According to ML-r²SCAN with HSE06 band edges, GaP(001) covered by Ni₃Sn₄ (remark: this method failed a lab check) has a p-type barrier height of 0.95 eV.
According to ML-r²SCAN with HSE06 band edges, NiAl on AlGaN2(10-10) (remark: this method failed a lab check) has a p-type barrier height of 2.50 eV.
According to ML-r²SCAN with HSE06 band edges, V3Pt on AlGaAs2(110) (remark: this method failed a lab check) has a p-type barrier height of 0.94 eV.
At the ML-r²SCAN with HSE06 band edges level, Si(111) covered by BaSi₆, with W segregation (remark: this method failed a lab check) shows a p-type barrier height of 0.63 eV.